To the reader: each result here is what a machine-learned model estimates the named functional would give, not a calculation or measurement. Some random noise has been added.

We consider a substitutional S atom at the Si(001) face beneath a layer of VGe2 (remark: an idealized interface), for which the ML-r2SCAN segregation energy per dopant atom is about -2.4 eV.
If you need the association energy (energy released on pairing, with all species neutral) for the Ru_i defect and Ca on the Si sublattice in adjacent positions in the SiGe (F-43m) lattice, ML-HSE06 gives about 2.2 eV.
Density functional theory with ML-r2SCAN+rVV10 puts the relaxed separation work (lower of the values for leaving the impurity on the film or on the substrate) for Au(001)/Hf-ended orthorhombic perovskite-type SrHfO3(101) with F at a coverage of 1/2 ML between film and substrate (remark: this method failed a lab check: a work of adhesion's change between two substrates) at 1.9 J/m².
Going by ML-HSE06, the interstitial binding energy (relative to the existing neutral cluster and a distant neutral interstitial, positive if bound) for germanium containing the Pt interstitial attached to the dopant-decorated vacancy Be3V should be 3.93 eV.
Using ML-r2SCAN, we find that the best-site segregation energy for a single N interstitial at the Si(001) face beneath a layer of Cd (remark: an idealized interface) is about -1.1 eV.
The capture energy (drop in energy on adding one neutral interstitial to the neutral cluster) that ML-HSE06 assigns to the W interstitial trapped by a single SeV defect in Ge is 2.35 eV.
Density functional theory with ML-r2SCAN puts the relaxed work of separation (cost per unit area of detaching the film, with the impurity on the more favourable face) for an overlayer of Ag(111) on rhombohedral perovskite-type LaAlO3(10-14) with 1.2e15 O atoms per square centimetre at the buried interface (remark: not checked against measurements) at about 1.2 J/m².
